Estimated by a model fitted to DFT

At the ML-predicted DFT-HSE06 level, a defect pair of the hydrogen interstitial and aluminum incorporated on the carbon sublattice in 4H-CSi shows a binding energy (positive if they attract) (between neutral defects) of 2.7 eV.

According to ML-estimated DFT-HSE06, a defect pair of the beryllium interstitial and zinc incorporated on the hafnium sublattice in ordered Hf0.5Zr0.5O2 [No. 7] (alloy with ordered site occupancy) has a binding energy (positive if they attract) (between neutral defects) of 8.3 eV.

At the ML-predicted DFT-HSE06 level, Fe on Al's site next to Mo on Al's site in wurtzite AlN [P63mc] shows a binding energy (positive if they attract) (Fermi level at the conduction band's bottom) of 0.03 eV.

At the estimated DFT-HSE06 level, a defect pair of the chromium interstitial and a single vacancy in diamond-cubic Ge [No. 227] shows a binding energy (positive if they attract) (between neutral defects) of 2.91 eV.